Estimates, from a fitted model

# ML-estimated E_g [electron volts]; ML-estimated formation enthalpy per atom [eV/atom]; ML-estimated Debye temperature Θ_D [K]
K0.9Rb0.1PrGeSe4 2.3 -1.3 180
Ba0.9Ag0.1MgBiF 0.74 -1.9 220
LiAg3TiSe4 1.7 -0.69 170
KBi(TeO3)2 3.2 -1.3 230
CuGeRbSe3 1.5 -0.68 180
Cs2SnHgTe4 1.1 -0.68 110
Sm0.99LiEr0.01P4O12 7.7 -2.8 460
Gd2Zr2Se2O5 2.4 -3.3 360